## gallium oxide (Ga2O3) [C2/m], Mg_Ga, at the chemical potential limit most favorable to the defect
ML-r2SCAN with HSE06 band edges results
remark: further charges may be stable
formation energy with Fermi level in mid gap: 1.07 eV

## Sr3Al4 [Cmcm]
ML-r2SCAN results
bulk modulus: 34.9 GPa

## RuAl(110)/B-type pentoxide-type Nb2O5(111) interface
ML-r2SCAN+rVV10 with HSE06 band edges results
electron barrier: 0.55 eV

## Li2EuTiO4 [P3121]
ML-PBEsol+U results
electronic permittivity: 5.30

## In0.75Al0.25P/In0.375Ga0.625P on GaAs(110)
ML-HSE06 + spin-orbit coupling results
remark: this method failed a lab check
electron barrier from the first layer into the second: 0.03 eV

## lanthanum (La) [P63/mmc], dilute solid solution of titanium
ML-r2SCAN results
heat of solution from its element: 0.84 eV

## TiAl2 on 4H-SiC(0001)
ML-r2SCAN with HSE06 band edges results
remark: this method failed a lab check
electron barrier: 1.01 eV

## melt-quenched amorphous Mg25.9Ta12.4Si1.6O60.1
an ML model of a learned potential results
density: 5.16 g/cm³

## Sb(0001) contact to monolayer PtS2
ML-r2SCAN+rVV10 with HSE06 band edges results
remark: this method failed a lab check
electron barrier: 0.45 eV

## Ga in Al at 500 K
ML-r2SCAN results
free energy of segregation to grain boundaries: -0.24 eV

## Ti(0001)/N-terminated antiperovskite-type Ti3AlN(111) interface
ML-r2SCAN+rVV10 results
remark: this method failed a lab check
work of separation: 4.77 J/m²

## beryllium diphosphide (BeP2) [C2/c], Sb_P
ML-DD-RSH-CAM results
remark: further charges may be stable
transition level above valence band (0/-1): 1.78 eV

## Ti4InN3 (21-30) [P63/mmc]
ML-r2SCAN+rVV10 results
work function: 3.35 eV

## CaTeSe2O7 (001) [Fmm2]
ML-r2SCAN results
surface energy: 0.36 J/m2

## melt-quenched amorphous SiSbTeS (atomic ratio Si:Sb:Te:S = 14:13:28:45)
ML-r2SCAN+D3 results
remark: a learned potential made the glass
formation energy: -0.28 eV/atom

## Na2MgGeTe4 (101) [I-4]
ML-r2SCAN results
surface energy: 0.25 J/m2

## Cr2Se2S (102) [P21/m], from the bulk band edges
ML-r2SCAN+rVV10 results
ionization potential: 5.53 eV

## melt-quenched amorphous In26.8Si8.9Zn3.1O61.2
ML-r2SCAN results
remark: a learned potential made the glass
static dielectric constant: 13.0

## GaN(0001) covered by TaRh3
ML-r2SCAN with HSE06 band edges results
remark: this method failed a lab check
electron barrier: 1.61 eV

## Hf(0001)/TiO2-terminated cubic perovskite-type BaTiO3(001) interface
ML-r2SCAN+rVV10 with HSE06 band edges results
electron barrier: -0.09 eV

## KHg2(BO3)F2 [I41/amd]
ML-r2SCAN results
hole mass: 2.40 m_e

## Ta3P6RuO24 [R3]
ML-r2SCAN results
electron effective mass: 13.6 m_e

## a-B0.74Mg0.11Nb0.09Al0.06O1.535
ML-r2SCAN+rVV10 results
remark: a learned potential made the glass
Young's modulus: 47.8 GPa

## Na2BaBr4 [Cmcm]
ML-r2SCAN+rVV10 results
electron effective mass: 0.61 m_e

## ZrCrIr2W2O13 [P-421m]
ML-r2SCAN+rVV10 results
formation energy: -2.12 eV/atom

## Sr2RhTiO6 [Fm-3m]
ML-r2SCAN results
plasma frequency: 2.31 eV

## SrCdO2 [Pnma]
ML-HSE06, on the structure from r2SCAN results
electronic permittivity in HSE06: 4.10

## melt-quenched amorphous ZrTaB (atomic ratio Zr:Ta:B = 41:12:47)
ML-r2SCAN results
remark: a learned potential made the glass
density: 7.44 g/cm³

## In4RaSe2 [Cmcm], (023) surface
ML-r2SCAN results
surface energy: 0.34 J/m2

## V3Ir on 4H-SiC(000-1)
ML-r2SCAN with HSE06 band edges results
remark: this method failed a lab check
electron barrier: 1.40 eV

## Hf6Si3N (100) [Cmc21]
ML-r2SCAN results
work function: 4.00 eV

## Be0.6La0.4O1.2 deposited on GaN
ML-r2SCAN with hybrid band edges results
remark: a learned potential made the glass; this method failed a lab check
electron barrier: 2.01 eV